Machine-learning estimates, not calculations

Q: What does ML-estimated HSE06 give for La migration by the vacancy mechanism in BAs (F-43m) (zinc-blende, on B's site, paired with a vacancy of B, charge -3)?
A: The migration barrier is 4.01 eV.

Task: estimate the surrogate r2SCAN result for interstitial tantalum diffusion in diamond-cubic Si (+2 charge state).
Answer: migration barrier 2.33 eV

Q: What does estimated r2SCAN give for Mo migration by the interstitial mechanism in GeO2 (P42/mnm) (rutile, charge +2)?
A: The migration barrier is 1.47 eV.

Q: What does estimated HSE06 give for Cr migration by the interstitial mechanism in In2O3 (Ia-3) (bixbyite, charge +2)?
A: The migration barrier is 1.13 eV.

Task: estimate the surrogate HSE06 result for interstitial palladium diffusion in hexagonal La2O3 (+1 charge state).
Answer: migration barrier 0.79 eV

Task: estimate the ML-HSE06 result for interstitial barium diffusion in zincblende AlAs (+2 charge state).
Answer: migration barrier 1.48 eV

Task: estimate the surrogate HSE06 result for W migration by the interstitial mechanism in CdTe (F-43m) (zinc-blende, charge +1).
Answer: migration barrier 0.99 eV

Q: What does ML-estimated r2SCAN give for diffusion of silicon-site potassium via silicon vacancies in 4H-CSi (+1 charge state)?
A: The migration barrier is 4.38 eV.

Q: What does estimated r2SCAN give for interstitial nitrogen diffusion in zircon-type O4SiZr (+1 charge state)?
A: The migration barrier is 1.81 eV.

Task: estimate the estimated r2SCAN result for diffusion of zinc-site zirconium via zinc vacancies in wurtzite OZn (neutral).
Answer: migration barrier 1.41 eV

Q: What does surrogate r2SCAN give for interstitial arsenic diffusion in monoclinic O2Zr (+3 charge state)?
A: The migration barrier is 3.05 eV.

Task: estimate the ML-r2SCAN result for interstitial calcium diffusion in bulk 2H-S2W (+2 charge state).
Answer: migration barrier 1.44 eV

Task: estimate the surrogate HSE06 result for C migration by the vacancy mechanism in GaP (F-43m) (zinc-blende, on P's site, paired with a vacancy of P, charge -2).
Answer: migration barrier 2.67 eV

Q: What does ML-estimated r2SCAN give for interstitial gold diffusion in diamond-cubic C (neutral)?
A: The migration barrier is 4.48 eV.

Task: estimate the estimated r2SCAN result for interstitial sulfur diffusion in fluorite-type CaF2 (neutral).
Answer: migration barrier 0.62 eV

Task: estimate the ML-estimated HSE06 result for interstitial zinc diffusion in anatase O2Ti (neutral).
Answer: migration barrier 0.83 eV

Q: What does ML-r2SCAN give for B migration by the vacancy mechanism in TaN (P-6m2) (WC-type, on Ta's site, paired with a vacancy of Ta)?
A: The migration barrier is 3.04 eV.

Q: What does ML-r2SCAN give for interstitial tin diffusion in zincblende SeZn (+2 charge state)?
A: The migration barrier is 1 eV.

Task: estimate the surrogate r2SCAN result for interstitial vanadium diffusion in rhombohedral LiO3Ta (+3 charge state).
Answer: migration barrier 2.08 eV

Q: What does ML-estimated r2SCAN give for diffusion of cobalt-site carbon via cobalt vacancies in fluorite-type CoSi2?
A: The migration barrier is 2.73 eV.

Q: What does ML-estimated r2SCAN give for N migration by the interstitial mechanism in YF3 (Pnma) (orthorhombic, charge -1)?
A: The migration barrier is 0.79 eV.

Q: What does ML-predicted HSE06 give for interstitial cobalt diffusion in zircon-type HfO4Si (+3 charge state)?
A: The migration barrier is 1.1 eV.

Q: What does ML-HSE06 give for Mo migration by the interstitial mechanism in InP (F-43m) (zinc-blende, charge +1)?
A: The migration barrier is 1.08 eV.

Task: estimate the ML-r2SCAN result for interstitial phosphorus diffusion in diamond-cubic Ge (+1 charge state).
Answer: migration barrier 0.42 eV